Estimated by a model fitted to DFT

| Formula | Functional | Remark | Work of separation [J/m²] |
|---|---|---|---|
| P63/mmc Ti(0001) on R-3m SnSb2Te4(0001) | estimated r²SCAN+rVV10 | this method failed a lab check: work of separation | 2.01 |